{"compound": "SiO₂-BaO-Al₂O₃ glass (33.9 mol% BaO and 5.8 mol% Al₂O₃, balance SiO₂)", "method": "ML-r²SCAN with HSE06's shift", "remark": "a learned potential made the glass; this method failed a lab check", "predicted Tauc gap [eV]": 6.17}
{"compound": "Mg₄Sn₃", "space_group": "#71", "method": "ML-DFT-PBEsol", "bulk modulus [GPa]": 47.6}